Task: estimate the ML-r2SCAN+rVV10 with HSE06 band edges result for cubic BaZrO3 (100) on rhombohedral RbPrSe2 (10-11) (remark: 4f levels left out).
Answer: valence band step from the substrate to the film -1.39 eV

Q: What does ML-r2SCAN+rVV10 with HSE06 band edges give for R-3m Sr2NBr(10-14) on P212121 Ag2SiO3(001)?
A: The valence band step from the substrate to the film is 0.92 eV.

Q: What does ML-r2SCAN+rVV10 with HSE06 band edges give for F-43m ZnTe(110) on P21/c HfO2(10-1), fit 2?
A: The valence band step from the substrate to the film is 2.72 eV.

Task: estimate the ML-r2SCAN+rVV10 with HSE06 band edges result for cubic Rb2S (110) on rock-salt NiO (100).
Answer: valence band step from the substrate to the film 0.12 eV

Task: estimate the ML-r2SCAN+rVV10 with HSE06 band edges result for tetragonal Ba2OTe (001) on hexagonal BN (0001), fit 2.
Answer: valence band step from the substrate to the film 2.49 eV

Task: estimate the ML-r2SCAN+rVV10 with HSE06 band edges result for half-Heusler YNiSb (110) on tetragonal CdZnTe2 (001) [zincblende (100)].
Answer: valence band step from the substrate to the film 0.91 eV

Q: What does ML-r2SCAN+rVV10 with HSE06 band edges give for tetragonal CuAlSe2 (110) on cubic InP (111)A, fit 2?
A: The valence band step from the substrate to the film is -0.17 eV.

Q: What does ML-r2SCAN+rVV10 with HSE06 band edges give for cubic SrF2 (111) on 6H SiC (10-10)?
A: The valence band step from the substrate to the film is -4.89 eV.

Task: estimate the ML-r2SCAN+rVV10 with HSE06 band edges result for Pmn21 Cu3PSe4(110) on Fm-3m MgO(100).
Answer: valence band step from the substrate to the film 1.53 eV

Q: What does ML-r2SCAN+rVV10 with HSE06 band edges give for trigonal CaZn2As2 (10-11) on orthorhombic AlInN2 (100) [wurtzite (11-20)]?
A: The valence band step from the substrate to the film is 1.64 eV.

Task: estimate the ML-r2SCAN+rVV10 with HSE06 band edges result for trigonal TiS2 (0001) on hexagonal BN (0001).
Answer: valence band step from the substrate to the film 0.67 eV

Q: What does ML-r2SCAN+rVV10 with HSE06 band edges give for hexagonal AlN (10-10) on orthorhombic Sr3Sn2O7 (100)?
A: The valence band step from the substrate to the film is 1.56 eV.

Q: What does ML-r2SCAN+rVV10 with HSE06 band edges give for tetragonal Bi2OS2 (001) on cubic PbS (100)?
A: The valence band step from the substrate to the film is -0.94 eV.

Q: What does ML-r2SCAN+rVV10 with HSE06 band edges give for hexagonal WS2 (0001) on rhombohedral KLuS2 (10-14)?
A: The valence band step from the substrate to the film is 0.05 eV.

Task: estimate the ML-r2SCAN+rVV10 with HSE06 band edges result for rhombohedral La2GeI2 (0001) on rhombohedral Al2O3 (0001).
Answer: valence band step from the substrate to the film 1.88 eV

Task: estimate the ML-r2SCAN+rVV10 with HSE06 band edges result for rhombohedral BaGeF6 (11-20) on chalcopyrite CuBS2 (103), fit 2.
Answer: valence band step from the substrate to the film -5.12 eV

Q: What does ML-r2SCAN+rVV10 with HSE06 band edges give for tetragonal Ba4As2O (001) on tetragonal MgH2 (110)?
A: The valence band step from the substrate to the film is 2.79 eV.

Q: What does ML-r2SCAN+rVV10 with HSE06 band edges give for Fm-3m Ar(100) on I-42m Cu2ZnGeS4(001)?
A: The valence band step from the substrate to the film is -5.98 eV.

Task: estimate the ML-r2SCAN+rVV10 with HSE06 band edges result for cubic AlP (110) on ferroelectric orthorhombic ZrO2 (110), fit 2.
Answer: valence band step from the substrate to the film 3.02 eV

Task: estimate the ML-r2SCAN+rVV10 with HSE06 band edges result for I-42d CuAlS2(101) on I-4 ZnAl2Se4(100).
Answer: valence band step from the substrate to the film 0.74 eV

Q: What does ML-r2SCAN+rVV10 with HSE06 band edges give for P42/mnm TiO2(110) on Pnma Sb2S3(100)?
A: The valence band step from the substrate to the film is -2.15 eV.

Q: What does ML-r2SCAN+rVV10 with HSE06 band edges give for columbite CaNb2O6 (100) on cubic C (110), fit 2?
A: The valence band step from the substrate to the film is 0.84 eV.

Task: estimate the ML-r2SCAN+rVV10 with HSE06 band edges result for chalcopyrite CuBS2 (110) on rhombohedral MoS2 (0001).
Answer: valence band step from the substrate to the film -0.42 eV

Task: estimate the ML-r2SCAN+rVV10 with HSE06 band edges result for trigonal SrGeTeO6 (11-20) on cubic PdSe (100).
Answer: valence band step from the substrate to the film -2.73 eV